Cd2ZrS4 [P-1] | ML-r2SCAN+rVV10 | bulk modulus 56 GPa
ScIn3/ZnO(0001) interface | ML-r2SCAN with HSE06 band edges (remark: this method failed a lab check) | n-type barrier height -0.59 eV
CaAu4Ga2 (001) [Pmmm, No. 47] | ML-r2SCAN | E_vac − EF 4.06 eV
Ga2Al2Si4TeS3 [R3m] | ML-GW (G₀W₀@r2SCAN) | predicted E_gap 1.67 eV
NiAl(110) on CaZrO3(001) (orthorhombic perovskite structure) | ML-r2SCAN+rVV10 with HSE06 band edges | n-type barrier height 1.70 eV
B6O(0001) [R-3m] contacted by Ni3Sn4(100) [C2/m] | ML-r2SCAN+rVV10 with HSE06 band edges (remark: this method failed a lab check) | n-type barrier height 0.44 eV
Ba3NdMn2W2O12 [P1, No. 1], Ba diffusion via vacancies, ion charge: 2, path: the easiest | ML-r2SCAN+U on a learned potential's paths | E_mig 2.66 eV
amorphous SiO2/HfO2 interface modified by an oxide layer of 50 at.% Cs and 50 at.% Tl on a cation basis | ML-r2SCAN (remark: a learned potential made the glass; this method failed a lab check; the HfO2 is largely crystalline) | shift in threshold voltage -1.722 V
glassy Al0.7Mg0.3O0.949N0.268 | ML-r2SCAN with HSE06's shift (remark: a learned potential made the glass; this method failed a lab check) | predicted Eg (Tauc) 4.29 eV
La5O2NSe4 (201) [C2/m, No. 12] | ML-r2SCAN | valence band maximum below the vacuum level 4.72 eV
β-Al0.75Ga1.25O3–β-Al0.75In0.25GaO3 heterointerface, strained to β-Al1.25Ga0.75O3 (010) | an ML model of a dielectric-dependent hybrid + spin-orbit coupling (remark: this method failed a lab check) | barrier height for electrons going from β-Al0.75Ga1.25O3 to β-Al0.75In0.25GaO3 -0.35 eV
Mg3GaN3 [Cmce] | ML-r2SCAN | predicted E_gap 1.87 eV
glassy 76HfO2-11TeO2-7ZrO2-6SiO2 (mol%) | ML-r2SCAN+rVV10 (remark: a learned potential made the glass) | energy of formation from the elements -3.39 eV atom⁻¹
PdSn4/BAs(001) interface | ML-r2SCAN with HSE06 band edges (remark: this method failed a lab check) | n-type barrier height 1.32 eV
Pd2SnSb [P-6m2], (20-21) surface | ML-r2SCAN+rVV10 | surface energy γ 1.19 J/m^2
wurtzite-derived BeCN2, Al in an interstitial position | an ML model of the study of a defect (r2SCAN, against HSE06's band edges) (remark: further charges may be stable) | ΔHf of the defect at EF = E_VBM + Eg/2 in its most favorable growth limit 8.67 eV